Estimated by a model fitted to DFT

Crystal, Space group, Case, Method, Result
wurtzite beryllium monoxide, -, Ge–Br defect pair (GeBe–BrO), surrogate DFT-HSE06, pairing energy for (Br_O–Ge_Be)[-] from Br_O[-] + Ge_Be[0] (isolated defects minus complex) 2.67 eV
indium gallium zinc oxide, P2/m, "Li–La defect pair (LiZn–LaIn), alloy in an ordered configuration", ML-predicted DFT-HSE06, pairing energy for (La_In–Li_Zn)[-] from La_In[0] + Li_Zn[-] (isolated defects minus complex) 0.07 eV
cubic diamond (carbon), -, H–Co defect pair (H_i–Co_i), ML-estimated DFT-HSE06, pairing energy for E_F = E_v + E_g/2 (isolated defects minus complex) 1.45 eV
gallium mononitride, -, Ti–F defect pair (TiGa–FN), surrogate DFT-HSE06, pairing energy for (F_N–Ti_Ga)[3+] from F_N[2+] + Ti_Ga[+] (isolated defects minus complex) -1.1 eV
beta-gallia, -, N–Co defect pair (N_i–Co_i), estimated DFT-HSE06, pairing energy for (Co_i–N_i)[0] from Co_i[+] + N_i[-] (isolated defects minus complex) 1.02 eV
zinc monoselenide, -, Zr–Hf defect pair (ZrZn–HfZn), ML-DFT-HSE06, pairing energy for (Hf_Zn–Zr_Zn)[+] from Hf_Zn[+] + Zr_Zn[0] (isolated defects minus complex) 0.43 eV
2H-WSe2, P63/mmc, Ag on W's site next to Cd on W's site, surrogate DFT-HSE06, pairing energy for neutral pair from neutral constituents (isolated defects minus complex) 0.86 eV
gallium monoarsenide, -, Mo–Al defect pair (MoGa–AlGa), surrogate DFT-HSE06, pairing energy for (Al_Ga–Mo_Ga)[0] from Al_Ga[0] + Mo_Ga[0] (isolated defects minus complex) 0.04 eV